Values estimated by a neural network for known or invented materials.

With an ML model of a learned potential, we obtain for a-As$_{44}$Ge$_{19}$Sb$_7$Te$_{30}$ a density of 5.17 g/cm³.
Calculations on a-As$_{37}$S$_{23}$Se$_{40}$ with an ML model of a learned potential yield a density of 3.78 g/cm³.
Calculations on a-Ga$_{0.77}$Al$_{0.13}$Mg$_{0.1}$O$_{1.45}$ with an ML model of a learned potential yield a density of 4.00 g/cm³.
Calculations on a-Ga$_{0.84}$Al$_{0.16}$O$_x$N$_y$ (N/(N+O) = 0.1) with an ML model of a learned potential yield a density of 4.12 g/cm³.
Calculations on a-Ga$_{10}$Sb$_{26}$Te$_{64}$ with an ML model of a learned potential yield a density of 5.83 g/cm³.
Calculations on a-Y$_{0.58}$Al$_{0.42}$O$_x$N$_y$ (N/(N+O) = 0.3) with an ML model of a learned potential yield a density of 4.36 g/cm³.
Calculations on Ga$_{78}$Ge$_{22}$ amorphous alloy with an ML model of a learned potential yield a density of 4.78 g/cm³.
With an ML model of a learned potential, we obtain for amorphous S71Sr21Mg5Ti3 oxide a density of 3.22 g/cm³.
Calculations on amorphous Si62Sc38 oxynitride with 30% N with an ML model of a learned potential yield a density of 3.04 g/cm³.
Calculations on amorphous Al$_2$O$_3$/MgO-doped GeO$_2$ (9.9 mol% Al$_2$O$_3$ and 7.7 mol% MgO) with an ML model of a learned potential yield a density of 3.24 g/cm³.
Calculations on a-Si$_{0.69}$Y$_{0.29}$Al$_{0.02}$O$_x$N$_y$ (N/(N+O) = 0.23) with an ML model of a learned potential yield a density of 3.38 g/cm³.
Calculations on a-Al$_{25}$Se$_{68}$Si$_7$ with an ML model of a learned potential yield a density of 3.61 g/cm³.
With an ML model of a learned potential, we obtain for a-Sc$_2$O$_3$-SiO$_2$-TiO$_2$ (29.7 mol% TiO$_2$ and 29 mol% Sc$_2$O$_3$, balance SiO$_2$) a density of 3.35 g/cm³.
Calculations on a-Ga$_{0.56}$Al$_{0.24}$Mg$_{0.2}$O$_x$N$_y$ (N/(N+O) = 0.33) with an ML model of a learned potential yield a density of 3.77 g/cm³.
Calculations on a-MgO-TiO$_2$-Ta$_2$O$_5$ (43.2 mol% TiO$_2$ and 8.1 mol% Ta$_2$O$_5$, balance MgO) with an ML model of a learned potential yield a density of 4.69 g/cm³.
Calculations on amorphous As49La42Y9 oxynitride with 5% N with an ML model of a learned potential yield a density of 5.11 g/cm³.